Formula	Symmetry	System	Method	Remark	Result
TaCu₃Te₂S₂	Cmm2, No. 35	-	ML-r²SCAN+rVV10	-	formation enthalpy -0.49 eV per atom
Ir₂Ag₃Ni₃In₆	C2, No. 5	-	ML-r2SCAN meta-GGA	-	intrinsic resistivity at 300 K 19.4 μΩ·cm
YAu on top of AlGaN₂(10-10)	-	-	ML-r²SCAN with HSE06 band edges	this method failed a lab check	barrier height Φ_Bn 1.77 eV
rhombohedral NaScO₂(10-14) with a tetragonal NbP(001) overlayer	-	-	ML-r²SCAN+rVV10	this method failed a lab check	separation work 1.34 J m⁻²
Pt₂EuAs₂ (001) surface	P4/nmm, No. 129	-	ML-r2SCAN meta-GGA	-	r²SCAN ΔE_ads(S) -1.20 eV
NbAlO₄	I4₁md, No. 109	temperature: 300	ML-r2SCAN meta-GGA	-	lattice contribution to the thermal conductivity at room temperature (directional average, single isotope per element, r2SCAN + BTE) 6.4 W/(m·K)
orthorhombic SiS₂(110) on a cubic GaAs(111)B substrate	-	-	ML-r²SCAN+rVV10 with HSE06 band edges	-	valence-band offset (SiS₂ minus GaAs) -2.85 eV
crystalline Rh deposited on a-ZrO₂, with 2 O/nm² at the interface	-	-	ML-r2SCAN meta-GGA	a learned potential made the glass	rigid work of separation 1.77 J m⁻²
InLiTe₂	I-42d, No. 122	-	ML-r²SCAN and PBEsol+U	-	total (electronic + ionic) dielectric constant 9.6
Ir₂La (001) surface	Cmcm, No. 63	-	ML-r²SCAN+rVV10	-	surface formation energy 1.99 J m⁻²
HfZn₄N₄	Pnma, No. 62	interchange of one Zn atom and one Hf atom, charge: 0	ML-r2SCAN meta-GGA	-	energy cost of swapping two nearby atoms 1.36 eV
Mg₃Cu₃PdNi	R3m, No. 160	-	ML-r2SCAN meta-GGA	-	incompressibility 107 GPa